Surrogate-model predictions for materials that may not exist (not simulated directly)

formula  symmetry  system  method  formation energy [eV]
Ba6Ag5Sn  Immm  neutral Ag vacancy, Ag-rich  ML-DFT (PBEsol)  0.3
Ca$_{5}$Si$_{3}$  I4/mcm  neutral vacant Ca site, Ca-rich  ML-r2SCAN meta-GGA  1.7
In2GaAlN4  I-4  neutral N vacancy, N-rich  ML-r2SCAN meta-GGA  2.0
LuPtAl  P-62m  neutral Al vacancy, Al-rich  ML-DFT (PBEsol)  2.2
LaBS$_{3}$  P2$_{1}$/m  neutral vacant La site, La-rich  ML-HSE06 hybrid DFT  8.1
SrPt$_{2}$ZnIn  I$\bar{4}$m2  neutral vacant Zn site, Zn-rich  ML-r2SCAN meta-GGA  1.4
Dy$_{2}$Ru$_{2}$GaSn$_{3}$  Amm2  neutral vacant Dy site, Dy-rich  ML-r2SCAN meta-GGA  3.3
Cs$_{7}$Pa$_{2}$Bi$_{7}$Br$_{8}$O$_{15}$  C2/c  neutral vacant Bi site, Bi-rich  ML-r2SCAN meta-GGA  4.7
Ru$_{15}$Br$_{4}$N$_{8}$O$_{3}$  I4mm  neutral vacant O site, O-rich  ML-r2SCAN meta-GGA  2.6
CrIr$_{3}$  Pm$\bar{3}$m  neutral vacant Cr site, Cr-rich  ML-r2SCAN meta-GGA  3.1
CuAu-ordered copper aluminum disulfide  -  neutral vacant S site, S-rich  ML-r2SCAN meta-GGA  3.5
Cu$_{2}$TaAl  Fm$\bar{3}$m  neutral vacant Cu site, Cu-rich  ML-r2SCAN meta-GGA  0.5